Estimates from a network trained on simulations for materials that may not exist.

Calculations on DyNiGe (Pnma, no. 62) with ML-r2SCAN meta-GGA yield an incompressibility of 114 GPa.

Calculations on TlI<sub>3</sub> (P-3c1, no. 165) with ML-r²SCAN+rVV10 yield an incompressibility of 13.7 GPa.

With ML-r2SCAN meta-GGA, we obtain for Sc<sub>3</sub>MnAl<sub>3</sub>Co<sub>6</sub>B<sub>2</sub> (R-3, no. 148) an incompressibility of 139 GPa.

Calculations on Ag<sub>3</sub>(PF<sub>6</sub>)F<sub>6</sub> (Im-3m, no. 229) with ML-r2SCAN meta-GGA yield an incompressibility of 51.1 GPa.

With ML-r²SCAN+rVV10, we obtain for Pd(BaF<sub>4</sub>)<sub>2</sub> (C2/m, no. 12) an incompressibility of 50.5 GPa.

With ML-r2SCAN meta-GGA, we obtain for Mn<sub>5</sub>Zn<sub>10</sub>Cr<sub>3</sub>Ni<sub>2</sub> (P4<sub>3</sub>22, no. 95) an incompressibility of 104 GPa.

With ML-r2SCAN meta-GGA, we obtain for LaTa7ZnTc21 (C2/m, #12) an incompressibility of 260 GPa.

With ML-r2SCAN meta-GGA, we obtain for Ni2Zn5 (P4/mbm) an incompressibility of 129 GPa.

Calculations on CdCu<sub>7</sub>S<sub>13</sub> (C2/m, no. 12) with ML-r²SCAN+rVV10 yield an incompressibility of 73 GPa.

Calculations on C<sub>10</sub>H<sub>18</sub>O<sub>6</sub> (P2<sub>1</sub>/c, no. 14) with ML-r²SCAN+rVV10 yield an incompressibility of 15.5 GPa.

With ML-r2SCAN meta-GGA, we obtain for GaMo<sub>4</sub>WS<sub>9</sub> (R-3m, no. 166) an incompressibility of 53 GPa.

Calculations on CoRhIrPt (P4mm) with ML-r2SCAN meta-GGA yield an incompressibility of 272 GPa.

Calculations on Cs3Ba2US6 (C2/m, #12) with ML-r²SCAN+rVV10 yield an incompressibility of 32.3 GPa.

With ML-r²SCAN+rVV10, we obtain for Ac<sub>21</sub>La<sub>8</sub>Sc<sub>3</sub>Se<sub>32</sub> (P6<sub>3</sub>/mmc, no. 194) an incompressibility of 66 GPa.

Calculations on TiCuZnIn (Pmmm, no. 47) with ML-r2SCAN meta-GGA yield an incompressibility of 112 GPa.

With ML-r2SCAN meta-GGA, we obtain for Ca<sub>4</sub>Fe<sub>4</sub>Co<sub>6</sub>Si<sub>11</sub> (Pmm2, no. 25) an incompressibility of 120 GPa.

With ML-r2SCAN meta-GGA, we obtain for La3Zn3Cu7As6Au2 (I-4) an incompressibility of 99 GPa.

With ML-r²SCAN+rVV10, we obtain for TlHfPS<sub>5</sub> (P-1, no. 2) an incompressibility of 23.4 GPa.

With ML-r2SCAN meta-GGA, we obtain for Sc<sub>8</sub>TcNi<sub>2</sub>Sn<sub>16</sub>Pt<sub>3</sub> (R3, no. 146) an incompressibility of 90 GPa.

Calculations on Sr<sub>3</sub>Li<sub>3</sub>Nb<sub>2</sub>RePb<sub>3</sub>O<sub>18</sub> (P1, no. 1) with ML-r2SCAN meta-GGA yield an incompressibility of 97 GPa.

Calculations on Zr<sub>4</sub>RuZn<sub>3</sub> (P4/mmm, no. 123) with ML-r2SCAN meta-GGA yield an incompressibility of 129 GPa.

With ML-r2SCAN meta-GGA, we obtain for SiTaO<sub>2</sub> (R-3m, no. 166) an incompressibility of 182 GPa.

Calculations on MnGa<sub>3</sub>Si<sub>4</sub> (R3, no. 146) with ML-DFT (PBEsol) yield an incompressibility of 110 GPa.

With ML-r2SCAN meta-GGA, we obtain for Sr<sub>2</sub>PtAuIn<sub>4</sub> (Amm2, no. 38) an incompressibility of 56 GPa.

With ML-r2SCAN meta-GGA, we obtain for Sr<sub>5</sub>Mg<sub>2</sub>Be<sub>3</sub>As<sub>20</sub> (P4<sub>3</sub>, no. 78) an incompressibility of 41.8 GPa.

Calculations on C<sub>3</sub>H<sub>6</sub>BiN<sub>9</sub>O (P2<sub>1</sub>/c, no. 14) with ML-r²SCAN+rVV10 yield an incompressibility of 24.6 GPa.

Calculations on NaVO<sub>3</sub> (Pbcn, no. 60) with ML-r²SCAN+U yield an incompressibility of 38.8 GPa.

With ML-r2SCAN meta-GGA, we obtain for GaGeAsSe (R3m, no. 160) an incompressibility of 24.0 GPa.

With ML-r2SCAN meta-GGA, we obtain for Ti<sub>13</sub>Zn<sub>3</sub>InRu<sub>15</sub>Pt<sub>4</sub> (P4/mmm, no. 123) an incompressibility of 225 GPa.

Calculations on V2Mn3Al (P-3m1) with ML-r2SCAN meta-GGA yield an incompressibility of 98 GPa.

With ML-r2SCAN meta-GGA, we obtain for Zr<sub>5</sub>C<sub>4</sub>O (R-3m, no. 166) an incompressibility of 221 GPa.

With ML-r2SCAN meta-GGA, we obtain for LiAsO<sub>3</sub>NH<sub>3</sub> (P6<sub>3</sub>, no. 173) an incompressibility of 39.1 GPa.